ML-r2SCAN predicts that amorphous In35Sn28Ag20Zn17 oxide (remark: a learned potential made the glass) has a static dielectric constant ε_0 of 16.0.

an ML model of a dielectric-dependent hybrid with spin–orbit coupling gives the β-Al0.75In0.5Ga0.75O3/β-Al0.5Ga1.5O3 heterojunction, coherently strained to (001)-oriented β-Sc2O3 (remark: this method failed a lab check) a valence-band edge of β-Al0.75In0.5Ga0.75O3 above that of β-Al0.5Ga1.5O3 of 0.04 eV.

ML-r²SCAN+rVV10 gives trigonal WSbS4 (P3, no. 143) a shear modulus of 21.1 GPa.

ML-r2SCAN predicts that a-Fe72Si9Ti15Zn4 (remark: a learned potential made the glass; the modulus is about 15% above a fully relaxed glass's) has a Young's modulus (Y) of 137 GPa.